These calculated values have been blurred a little, so none is exact.

Note on Sn in place of Ga or In at the interface of In0.5Ga0.5As on InP(001) (1.43×10¹⁴ per cm²): interfacial segregation energy relative to bulk InP with approximate HSE is -0.2 eV.
At the approximate HSE level, the binding energy for Fermi energy at the valence band edge (positive if bound) for the lanthanum-copper pair (La_{Al}–Cu_{i}) in α-Al2O3 (remark: La_Al–Cu_i(+4) may not be converged) is about -0.75 eV.
Question: For the silicon-silicon pair (SiGe–SiGe) in diamond-cubic Ge (Fd-3m), what is the binding energy for neutral defects (positive if bound) in approximate HSE? Answer: about -0.03 eV.
For the valence band offset Ev(GeTe) − Ev(CuBS2) for the rhombohedral GeTe(11-20)/CuBS2(101) interface, the approximate r²SCAN+rVV10 with HSE06 band edges value is 1.2 eV.
The approximate r²SCAN functional places the acceptor ionization energy (0/-) for C on Si's site next to P on Si's site in beta-Si3N4 (P63/m) at 2.70 eV.
Approximate HSE migration barrier in all three dimensions for diffusion of interstitial germanium in wurtzite BeO (P6_3mc, 4+ charge state) (remark: In r2SCAN another form that isn't compact lies up to 0.2 eV below the one that the barrier counts from): about 2.9 eV.
